MnVO₄ in #20, (101) surface by ML-DFT-r2SCAN => IP 6.82 eV
Cu₅As₂ in #166 by ML-DFT-r2SCAN => ωp 5.55 eV